Approximate values: calculated results with some random noise added.

With exchange and correlation described by approximate PBE0, the complex binding energy ((Al$_{Zr}$-H$_{i}$) (q = 0) formed from Al$_{Zr}$ (q = -1) + H$_{i}$ (q = +1), positive = bound) for a defect pair of hydrogen at an interstitial site and an aluminum-for-zirconium substitution (H$_{i}$–Al$_{Zr}$) in hafnium zirconate (Pc, compositionally ordered alloy) is about 0.83 eV.
With approximate HSE06 hybrid DFT, the complex binding energy (neutral defects, positive = bound) for Si on In's site next to Ti on In's site in bixbyite In2O3 (Ia-3) is 0.76 eV.
Q: What is the approximate r²SCAN+rVV10 with HSE06 band edges E$_v$(CdI$_2$) - E$_v$(BiOCl) for the BiOCl/CdI$_2$ vdW heterojunction (remark: this method failed a lab check: barrier for holes)? A: 1.65 eV.
Within the approximate r²SCAN with HSE06 band edges approximation, the electron Schottky barrier for the Ag$_3$In–Si(001) interface (remark: this method failed its lab check) takes the value 0.9 eV.
Going by approximate r2SCAN meta-GGA, the segregation energy from bulk In$_{0.5}$Ga$_{0.5}$As for substitutional C on the As or P site at the In$_{0.5}$Ga$_{0.5}$As/InP(001) heterointerface (sheet concentration of 0.72×10¹⁴ atoms/cm²) should be 0.1 eV.
The metastable (+5/+4) charge transition level above the VBM for a defect pair of a tin-for-gallium substitution and a sulfur-for-oxygen substitution (Sn$_{Ga}$–S$_{O}$) in monoclinic gallia (remark: S_O–Sn_Ga(+5) may not be converged), according to approximate r2SCAN meta-GGA, is 0.05 eV.
If you need the complex binding energy (neutral defects, positive = bound) for a defect pair of a gallium-for-zirconium substitution and an aluminum-for-zirconium substitution (Ga$_{Zr}$–Al$_{Zr}$) in baddeleyite (zirconium oxide), approximate HSE06 hybrid DFT gives 0.91 eV.
For Mn migration by the vacancy mechanism in Nb (Im-3m, bcc, on Nb's site, paired with a vacancy of Nb), the E$_{mig}$ for 3D diffusion at the approximate r2SCAN meta-GGA level of theory is about 1.07 eV.
The short answer is that the approximate r²SCAN+rVV10 with HSE06 band edges E$_c$(BN) - E$_c$(MoTeSe) for the BN/MoTeSe vdW heterojunction is about 3.23 eV.
The approximate r2SCAN meta-GGA prediction for the segregation energy relative to bulk germanium of Zn in place of Ge or Si at the interface of Ge on Si(001) (0.84×10¹⁴ per cm²) is about 0.3 eV.
The approximate r2SCAN meta-GGA E$_c$(GaAs) - E$_c$(Ge) for the GaAs-on-Ge(001) heterojunction is -0.1 eV.
Method: approximate r²SCAN+rVV10 with HSE06 band edges; property: electron Schottky barrier; structure: Im-3m Cs(111) on R-3c Fe2O3(0001) (remark: this method failed a lab check: a barrier's change between two metals on one substrate); value: about 0.9 eV.
We report the approximate r2SCAN meta-GGA segregation energy from bulk Si$_{0.5}$Ge$_{0.5}$ for the Si$_{0.5}$Ge$_{0.5}$/Si(110) heterojunction with As on an interfacial Ge or Si site (sheet concentration of 1.19×10¹⁴ atoms/cm²) (remark: the alloy is an ordered stand-in) as about 0.0 eV.
Using approximate r2SCAN meta-GGA, we find that the activation energy of the diffusion coefficient for the magnesium–vacancy pair moving on the iridium sublattice in iridium is 4.29 eV.
The approximate r2SCAN meta-GGA result for the complex binding energy ((Y$_{Hf}$-Y$_{Zr}$) (q = +1) formed from Y$_{Hf}$ (q = +1) + Y$_{Zr}$ (q = 0), positive = bound) of a defect pair of an yttrium-for-zirconium substitution and an yttrium-for-hafnium substitution (Y$_{Zr}$–Y$_{Hf}$) in hafnium zirconate (Pc, compositionally ordered alloy) (remark: the host may rearrange around Y_Hf–Y_Zr(+1); the host may rearrange around Y_Hf(+1)) is -0.1 eV.
Here the E$_{mig}$ for 3D diffusion for the vanadium–vacancy pair moving on the tungsten sublattice in wolfram is given by approximate r2SCAN meta-GGA as 1.80 eV.
[approximate HSE06 hybrid DFT] The complex binding energy (neutral defects, positive = bound) for a defect pair of fluorine at an interstitial site and a zirconium-for-silicon substitution (F$_{i}$–Zr$_{Si}$) in quartz (silicon(IV) oxide) (P3$_2$21) (remark: Zr_Si–F_i can rearrange into a lower defect; F_i can rearrange into a lower defect) is 1.22 eV.
